Estimated by a model fitted to DFT

rutile germania (space group P4$_2$/mnm, #136), Mn-C pair (MnGe–CGe)
functional: estimated HSE
remark: shallow levels aren't counted
(+/0) CTL above the VBM: 1.43 eV

monoclinic HfO2 (space group P21/c), Re on Hf's site next to interstitial Mn
functional: estimated HSE
pairing energy for Fermi level at the host's own trapped hole's level (positive = bound): -3.5 eV

wurtzite AlN (space group P63mc), C on N's site next to Zn on Al's site
functional: surrogate HSE
remark: shallow levels aren't counted
(4+/3+) CTL above the VBM: 0.85 eV

3C-silicon carbide, interstitial Mn diffusion, triply positive
functional: ML-predicted HSE
migration barrier: 3.28 eV

m-zirconium dioxide, Y-Fe pair (YZr–FeZr)
functional: surrogate HSE
pairing energy for E$_F$ = E$_v$ + E$_g$/2 (positive = bound): -0.08 eV

tetragonal STO, interstitial Se diffusion, doubly positive
functional: surrogate r²SCAN
migration barrier: 1.16 eV

α-quartz SiO2 (space group P3221), Na on Si's site next to interstitial F
functional: ML-estimated HSE
remark: shallow levels aren't counted
(2+/+) CTL below the CBM: 7.31 eV

wurtzite gallium nitride, H-Ni pair (H$_\text{i}$–Ni$_\text{Ga}$)
functional: ML-HSE
pairing energy for Ni$_\text{Ga}$′ + H$_\text{i}^{•}$ → (Ni$_\text{Ga}$–H$_\text{i}$)$^{×}$ (positive = bound): 1.37 eV

zincblende gallium phosphide, Cr-Mn pair (Cr$_\text{i}$–Mn$_\text{Ga}$)
functional: ML-predicted HSE
remark: shallow levels aren't counted
(+/0) CTL above the VBM: 0.42 eV

HZO (space group Pc, #7), F-Re pair (F$_\text{i}$–Re$_\text{Zr}$), modeled as an ordered alloy
functional: ML-estimated HSE
remark: shallow levels aren't counted
(2-/3-) CTL below the CBM: 0.67 eV

sphalerite zinc telluride, Ta-P pair (TaZn–PTe)
functional: surrogate HSE
remark: shallow levels aren't counted
(0/-) CTL above the VBM: 2.1 eV

diamond cubic silicon, vanadium on a lattice site next to Al on a lattice site
functional: estimated HSE
pairing energy for neutral defects (positive = bound): 1.43 eV